Machine-learning estimates

When Ba4Cu(SO4)2(OH)6 [Pm] is calculated with ML-DFT (r2SCAN), the ρ_calc is 4.32 g cm⁻³.
When AsP4O12 [C2/c] is calculated with ML-r2SCAN+U, the ρ_calc is 2.93 g cm⁻³.
We ran ML-DFT (r2SCAN) on RbMgSnBr2F17 [I4/mcm] and found that its ρ_calc is 3.43 g cm⁻³.
We ran ML-DFT (r2SCAN) on CaTaRu2 [P4/mmm] and found that its ρ_calc is 10.0 g cm⁻³.